Surrogate-model predictions

Task: estimate the ML-predicted r2SCAN+rVV10 result for tetragonal TiAlN2(001) [rock salt (100)] on tetragonal BaTiO3(100) (remark: this method failed a lab check: work of separation).
Answer: interfacial work of separation 3.82 J/m^2

Q: What does ML-predicted r2SCAN+rVV10 give for cubic LaZn(110) on L12 VRh3(100)?
A: The interfacial work of separation is 3.8 J/m^2.